Estimated by a model fitted to DFT

cubic Y2O3 (Ia-3), Y vacancy beside Ti replacing an Y atom by ML-predicted HSE06 (remark: shallow levels aren't counted) -> +2/+1 thermodynamic level below the CBM 4.97 eV